Output of a DFT surrogate for possibly hypothetical materials (not first-principles results).

With ML-r2SCAN+rVV10, we obtain for a neutral Cs vacancy in Cs2Sc2HfTe6 (C2/m) (Cs-rich) a defect formation energy of 2.68 eV.